## nickel(IV) oxide (NiO$_2$) (P$\bar{3}$m1, no. 164), hydrogen at an interstitial site ($\mathrm{H_{i}}$)
ML-HSE06 results
remark: further charges may be stable
donor ionization energy (0/+): 0.86 eV